Estimates for ideal, clean interfaces

When hexagonal MoTe2(0001) on trigonal MgBe2N2(0001) is calculated with estimated r²SCAN+rVV10, the interface separation energy is 0.32 J/m2.
We ran estimated r²SCAN+rVV10 on CoSi(001) covered by Sc(0001) (remark: this method has passed no lab check, and failed one on pairs that react) and found that its work of interfacial separation per unit area is 3.93 J/m2.
When cubic LaAlO3(110) on post-perovskite CaPtO3(110) is calculated with estimated r²SCAN+rVV10, the interface separation energy is 3.85 J/m2.
We ran estimated r²SCAN+rVV10 on orthorhombic PtSi(100) on tetragonal SrHCl(001) (remark: this method failed a lab check: work of separation) and found that its interface separation energy is 0.36 J/m2.
We ran estimated r²SCAN+rVV10 on P-31c Ti3O(0001) on Cmcm Ca3VN3(010) (remark: this method failed a lab check: work of separation) and found that its interface separation energy is 1.92 J/m2.
When cubic YB6(111) on orthorhombic Ag2SeO4(001) is calculated with estimated r²SCAN+rVV10 (remark: this method failed a lab check: work of separation), the interface separation energy is 1.68 J/m2.
When hexagonal CuS(0001) on fcc Rh(100) is calculated with estimated r²SCAN+rVV10, the interface separation energy is 2.92 J/m2.
When cubic DyH2(110) on tetragonal Ca2ZnN2(001) is calculated with estimated r²SCAN+rVV10 (remark: this method failed a lab check: work of separation), the interface separation energy is 1.29 J/m2.
When hexagonal YB2(10-11) on A-type Nd2O3(0001) is calculated with estimated r²SCAN+rVV10 (remark: this method failed a lab check: work of separation), the interface separation energy is 1.53 J/m2.
When rhombohedral Bi4Se3(0001) on Td-TaIrTe4(001) is calculated with estimated r²SCAN+rVV10, the interface separation energy is 0.33 J/m2.
When trigonal Ta2C(01-11) on rutile RuO2(100) is calculated with estimated r²SCAN+rVV10, the interface separation energy is 4.22 J/m2.
We ran estimated r²SCAN+rVV10 on Sc-terminated ScB2(0001) covered by Hf(0001) (remark: this method has passed no lab check, and failed one on pairs that react) and found that its work of interfacial separation per unit area is 3.16 J/m2.